# A fitted model's guesses for real and hypothetical materials (not calculations)

With ML-r2SCAN, we obtain for the (Ni_Ti + Ti_Ni) defect complex in Ni12Ti (space group I4/mmm, no. 139) (charge: 0) a ΔE for site exchange of a nearby atom pair of 0.83 eV.

Calculations on the (Pd_Si + Si_Pd) defect complex in PdBaSi3 (space group I4mm, no. 107) (charge: 0) with ML-r2SCAN yield a ΔE for site exchange of a nearby atom pair of 0.17 eV.

With ML-r2SCAN, we obtain for the interchange of one V atom and one Be atom in Be3V2Si (space group P6/mmm, no. 191) (charge: 0) a ΔE for site exchange of a nearby atom pair of 2.59 eV.

Calculations on the (Pt_Cr + Cr_Pt) defect complex in CrPtSe (space group P21/c, no. 14) (charge: 0) with ML-r2SCAN yield a ΔE for site exchange of a nearby atom pair of 1.54 eV.